Estimated by a model fitted to DFT

Compound, Case, Functional, Remark, E(+1/-1) − E_VBM [eV]
m-ZrO2, Sr_Zr-Na_i complex, surrogate HSE06, shallow levels aren't counted, 1.16